A machine-learned model estimated all of the following values to approximate the stated functional; they are not calculations or measurements. Some random noise has been added.

Entry for an interface between Ir2Si and Ge(110) containing the Ag_i defect (remark: an idealized interface): ML-estimated r2SCAN interface segregation energy (lowest-energy interface site minus semiconductor bulk site) = about -2.3 eV.
Q: What is the ML-estimated r2SCAN segregation energy (dopant energy at the best interface site minus that inside the semiconductor) for an interstitial O atom at the interface that Ge(111) forms with Bi (remark: an idealized interface)? A: about -0.5 eV.
The dopant segregation energy (best interface site relative to the semiconductor interior, negative if the interface is preferred) obtained with ML-estimated r2SCAN for Al on the Si sublattice located at the Si(001)/ZrAg (relaxed from COD 1509569) boundary (remark: an idealized interface) is about -2.13 eV.
ML-estimated r2SCAN puts the segregation energy (final minus initial energy as the dopant leaves the semiconductor interior for the best interface site) for substitutional Ge on the Si site at the Si(110) face beneath a layer of Lu (remark: an idealized interface) at -0.3 eV.
The segregation energy (best interface site versus semiconductor bulk, negative values favour pile-up) for Al substituting for Si at the plane of contact between LaRh3 and Si(111) (remark: an idealized interface), according to ML-estimated r2SCAN, is -1.69 eV.
The ML-estimated r2SCAN data give the minimum segregation energy (interface minus semiconductor interior, at the most favourable site) for the Cl interstitial located at the Ge(001)/amorphous TiZrO4 boundary (remark: an idealized interface; a learned potential made the glass) as about -2.1 eV.
The table lists the ML-estimated r2SCAN segregation energy (minimum dopant energy over interface sites minus its energy within the semiconductor) for a single Mg atom replacing Si at the interface that SiGe(001) forms with YGa6 (remark: an idealized interface) as -1.63 eV.
The table lists the ML-estimated r2SCAN segregation energy (energy change on moving the dopant from inside the semiconductor to its most stable interface site) for an interstitial Mo atom at an interface site in the TaSi2/Ge(111) stack (remark: an idealized interface) as about -3.0 eV.
The table lists the ML-estimated r2SCAN energy of segregation (dopant at the optimal interface site minus dopant in the semiconductor) for Ta at an interstitial site sitting between the ZrNi3 (relaxed from COD 1523228) film and the Ge(001) surface (remark: an idealized interface) as -2.52 eV.
For a substitutional S atom at the Si(001) face beneath a layer of TaGe2 (remark: an idealized interface), the ML-estimated r2SCAN interface segregation energy (referenced to the dopant inside the semiconductor, negative if the best interface site attracts it) is about -1.9 eV.
The ML-estimated r2SCAN functional places the dopant segregation energy (positive if the dopant prefers the semiconductor interior to every interface site) for substitutional Bi at the Ge(110) face beneath a layer of IrGe (MnP type) (remark: an idealized interface) at about -1.7 eV.
The predicted interface segregation energy for an interface between Ni3Sn4 and Si(001) containing an interstitial Cu atom (remark: an idealized interface), using ML-estimated r2SCAN, is about -1.0 eV.
ML-estimated r2SCAN minimum segregation energy (interface minus semiconductor interior, at the most favourable site) for the Al-on-Si substitution at the interface between ScGe and Si(110) (remark: an idealized interface): -1.51 eV.
